Learned estimates of DFT results for real and hypothetical materials:

Calculations on HgNi4O5 (space group I4/m, tetragonal) with ML-r²SCAN yield an incompressibility K of 186 GPa.

With ML-r²SCAN, we obtain for ZrGe7 (space group R-3m, rhombohedral) an incompressibility K of 77 GPa.

Calculations on ZnIn5Se8 (space group F-43m) with ML-r²SCAN+rVV10 yield an incompressibility K of 61 GPa.

With ML-r²SCAN, we obtain for Ba4Ca3Sb (space group P4/mmm) an incompressibility K of 15 GPa.